Note: every value here is a machine-learned estimate of the named method's result; none was calculated or measured. Some random noise has been added.

For reference, the estimated HSE06 interstitial-to-cluster binding energy for germanium containing the Fe_i defect attached to a dopant-vacancy complex of composition Ga4V (remark: all defects neutral) is 2.5 eV.
Estimated HSE06 | an interstitial Cl atom trapped by the MgV complex in silicon | neutral-interstitial binding energy | 3.02 eV
We report the estimated HSE06 interstitial binding energy (relative to the existing neutral cluster and a distant neutral interstitial, positive if bound) for one F atom in an interstitial position added to a vacancy decorated with two Te on adjacent substitutional sites in Si as about 2.52 eV.
As for a vacancy with two Bi on neighbouring lattice sites in silicon with the Fe_i defect attached (remark: all defects neutral), the incremental interstitial binding energy with estimated HSE06 comes out at 2.1 eV.
For the F_i defect immediately neighbouring substitutional Ba on the Si site in silicon, the estimated HSE06 pair binding energy (neutral charge states, negative if unbound) is about 1.9 eV.
The estimated HSE06 prediction for the pair dissociation energy (energy needed to split the neutral pair into isolated neutral defects) of the Li_i defect and an extra Li atom between lattice sites side by side in SiGe (F-43m) is 0.62 eV.
Method: estimated HSE06; property: neutral-pair binding energy; structure: the nearest-neighbour configuration of a substitutional Nb atom and Re at a site normally held by Ge in germanium; value: 2.3 eV.
The short answer is that the estimated HSE06 cluster binding energy (isolated neutral vacancy and dopants minus the neutral cluster) for a single Al3V defect in germanium is 1.91 eV.
For the incremental binding energy (separate cluster and interstitial minus the combined complex, all neutral) for the complex formed when C at an interstitial site joins the SV complex in Ge (Fd-3m), the estimated HSE06 value is about 3.46 eV.
With estimated HSE06, the binding energy for Mo substituting for Si and Sc on a host lattice site in adjacent positions in the silicon lattice (remark: all defects neutral) is 2.43 eV.
The pairwise binding energy obtained with estimated HSE06 for the Cl_Ge substitutional defect with the C_i defect as its nearest neighbour in germanium (remark: all defects neutral) is 2.3 eV.
Density functional theory with estimated HSE06 puts the defect-defect binding energy for H occupying one Ge site directly beside Ru occupying one Ge site in SiGe (remark: all defects neutral) at 0.5 eV.
Estimated neutral complex binding energy for a defect pair in silicon with Fe substituting for Si next to a substitutional Co atom (estimated HSE06): about 0.84 eV.
